Neural-network predictions for possibly hypothetical materials (not calculations).

Calculations on the interface of In0.125Ga0.875As with AlAs on a (001) Al0.125Ga0.875P substrate with ML-HSE06 with spin–orbit coupling (remark: this method failed a lab check) yield a valence band step from the second layer to the first layer of 0.68 eV.

Calculations on the interface of Zn0.6875Cd0.3125Se with Ge0.96875Sn0.03125 on a (001) AlAs0.6875P0.3125 substrate with ML-HSE06 with spin–orbit coupling (remark: this method failed a lab check) yield a valence band step from the second layer to the first layer of -1.45 eV.

Calculations on the interface of AlAs with In0.25Al0.375Ga0.375As on a (110) Al0.1875Ga0.8125As substrate with ML-HSE06 with spin–orbit coupling (remark: this method failed a lab check) yield a valence band step from the second layer to the first layer of -0.49 eV.

With ML-HSE06 with spin–orbit coupling, we obtain for Si0.96875Ge0.03125/GaP0.5Sb0.5 on Si(110) (remark: this method failed a lab check) a valence band step from the second layer to the first layer of -0.84 eV.

Calculations on the interface of Al0.5Ga0.5Sb with AlAs0.0625Sb0.9375 on a (110) InAs substrate with ML-HSE06 with spin–orbit coupling (remark: this method failed a lab check) yield a valence band step from the second layer to the first layer of 0.27 eV.

With ML-HSE06 with spin–orbit coupling, we obtain for the interface of In0.1875Al0.8125As with GaAs on a (001) Al0.1875Ga0.8125P substrate (remark: this method failed a lab check) a valence band step from the second layer to the first layer of -0.39 eV.

Calculations on the interface of Al0.5Ga0.5Sb with GaAs0.875Sb0.125 on a (110) InP substrate with ML-HSE06 with spin–orbit coupling (remark: this method failed a lab check) yield a valence band step from the second layer to the first layer of 0.46 eV.

Calculations on In0.5625Al0.4375As0.9375P0.0625/Hg0.1875Zn0.1875Mg0.625S on GaAs(001) with ML-HSE06 with spin–orbit coupling (remark: this method failed a lab check) yield a valence band step from the second layer to the first layer of 1.74 eV.

With ML-HSE06 with spin–orbit coupling, we obtain for the interface of Al0.375Ga0.625N with Mg0.125Cd0.25Zn0.625O on a (10−10) Cd0.0625Zn0.9375O substrate (remark: this method failed a lab check) a valence band step from the second layer to the first layer of -0.10 eV.

Calculations on the interface of In0.4375Ga0.5625As0.75P0.25 with ZnS on a (110) Zn0.9375Cd0.0625S substrate with ML-HSE06 with spin–orbit coupling (remark: this method failed a lab check) yield a valence band step from the second layer to the first layer of 1.92 eV.

With ML-HSE06 with spin–orbit coupling, we obtain for the interface of In0.3125Ga0.6875N with In0.375Al0.625N on a (10−10) GaN substrate (remark: this method failed a lab check) a valence band step from the second layer to the first layer of 0.30 eV.

With ML-HSE06 with spin–orbit coupling, we obtain for In0.4375Ga0.5625As/Si0.03125Ge0.96875 on In0.1875Ga0.8125As(001) (remark: this method failed a lab check) a valence band step from the second layer to the first layer of -0.46 eV.